Machine-learning estimates, not calculations

{"compound": "YCu5(10-10)/Ti5Al2C3(0001) interface", "method": "surrogate r²SCAN+rVV10", "work of separation [J/m²]": 3.57}
{"compound": "bcc W(110)/CuRhO2(10-14) interface", "method": "surrogate r²SCAN+rVV10", "remark": "this method failed a lab check: work of separation", "work of separation [J/m²]": 4.22}
{"compound": "HfRu(111)/TmTl(111) interface", "method": "surrogate r²SCAN+rVV10", "work of separation [J/m²]": 3.37}
{"compound": "Gd2BiO2(103)/MgAu(100) interface", "method": "surrogate r²SCAN+rVV10", "work of separation [J/m²]": 1.36}
{"compound": "V3Si(111)/Pa(110) interface", "method": "surrogate r²SCAN+rVV10", "work of separation [J/m²]": 3.96}
{"compound": "C2/m In2Ge2O7(111) on I4/mcm BaTe2(100)", "method": "surrogate r²SCAN+rVV10", "work of separation [J/m²]": 0.76}
{"compound": "Pm-3m PdCu3(111) on Pm-3m YAg(110)", "method": "surrogate r²SCAN+rVV10", "work of separation [J/m²]": 3.07}
{"compound": "Ni3P(110)/Hf2Si(211) interface", "method": "surrogate r²SCAN+rVV10", "work of separation [J/m²]": 3.63}
{"compound": "AlB2-type YSi2(10-10)/MgBe2N2(10-11) interface", "method": "surrogate r²SCAN+rVV10", "remark": "this method failed a lab check: work of separation", "work of separation [J/m²]": 0.69}
{"compound": "V3Sn(100)/GaAsO4(01-12) interface", "method": "surrogate r²SCAN+rVV10", "remark": "this method failed a lab check: work of separation", "work of separation [J/m²]": 2.03}
{"compound": "Fm-3m TaN(100) on F-43m InSb(100)", "method": "surrogate r²SCAN+rVV10", "remark": "this method failed a lab check: work of separation", "work of separation [J/m²]": 1.08}
{"compound": "Ru(10-11)/HfSi(110) interface", "method": "surrogate r²SCAN+rVV10", "work of separation [J/m²]": 4.61}